# Properties predicted by machine learning for possibly hypothetical materials (not first-principles results)

Cr$_{4}$Pt$_{4}$Cu (space group C2/m) by ML-r²SCAN → formation energy from the elements -0.3 eV per atom
Sr$_{2}$ScIn (space group Fm-3m) by ML-r²SCAN → formation energy from the elements -0.2 eV per atom
SbPFe$_{3}$ (space group Pnn2) by ML-r2SCAN+D4 → predicted band gap 0.0 eV
glassy (Si$_{0.87}$Ge$_{0.13}$)O$_{2}$ by ML-HSE (remark: a learned potential made the glass) → predicted electronic band gap taking tail states into account 6.1 eV